Surrogate-model predictions

compound  method  remark  work of separation [J/m^2]
YIr₂(110) [Fd3̄m]/PrAlO₃(112̄0) [R3̄c] interface  ML-r²SCAN+rVV10  this method failed a lab check: work of separation  2.16
TmIn₃(111) [Pm3̄m]/NiGe(011) [Pnma] interface  ML-r²SCAN+rVV10  -  2
Ti(0001) [P6₃/mmc]/Ta(100) [Im3̄m] interface  ML-r²SCAN+rVV10  -  4.39
K₂PdCl₆(110) [Fm3̄m]/Bi₂In₄S₉(001) [P2₁/m] interface  ML-r²SCAN+rVV10  -  0.28